Surrogate-model predictions

{"formula": "alpha-Al2O3", "sg": "R-3c", "case": "Ca on Al's site next to W on Al's site", "xc": "ML-HSE06", "binding energy with pair and constituents neutral [eV]": 4.81}
{"formula": "AlN", "sg": "P63mc", "case": "Pt(i) [+1], wurtzite", "xc": "ML-HSE06", "activation energy for migration [eV]": 1.2}
{"formula": "monoclinic ZrO2", "case": "F on O's site next to Re on Zr's site", "xc": "ML-estimated HSE06", "binding energy in the neutral charge state [eV]": 0.57}
{"formula": "α-quartz SiO2", "case": "Be substituting for Si directly beside one Ga atom in place of a host Si atom", "xc": "surrogate HSE06", "fixed-charge binding energy (q = -2) [eV]": -0.25}
{"formula": "Hf0.5Zr0.5O2 in hafnia's polar orthorhombic form, with Hf and Zr in alternate (001) planes", "case": "tungsten on the hafnium site beside calcium in place of one hafnium atom", "xc": "ML-estimated HSE06", "remark": "shallow levels aren't counted", "transition level above valence band (-1/-2) [eV]": 3.85}
{"formula": "o-HfO2", "sg": "Pca21", "case": "nearest-neighbour configuration of substitutional Li on the Hf site and Re on the Hf sublattice", "xc": "ML-predicted HSE06", "binding energy (positive if they attract) (Li_Hf(-3) + Re_Hf(+1) → Li_Hf–Re_Hf(-2)) [eV]": 0.77}
{"formula": "β-Ga2O3", "case": "B_Ga-V_Ga pair", "xc": "estimated HSE06", "binding energy (attraction positive) for B_Ga(0) + v_Ga(-3) → B_Ga–v_Ga(-3) [eV]": 0.4}
{"formula": "c-Si", "case": "complex of Sb on the Si site and a Cr atom at an interstitial site", "xc": "ML-estimated HSE06", "binding energy (positive if they attract) (between neutral defects) [eV]": 0.08}
{"formula": "4H-SiC", "case": "complex of an Al atom occupying a C site and an Y atom occupying a Si site", "xc": "ML-predicted HSE06", "reaction energy gain for Al_C(+2) + Y_Si(0) → Al_C–Y_Si(+2) [eV]": 1.83}
{"formula": "wurtzite GaN", "case": "W_Ga-Li_i pair", "xc": "ML-HSE06", "remark": "shallow levels aren't counted", "thermodynamic +3/+2 level above the valence band [eV]": 1.35}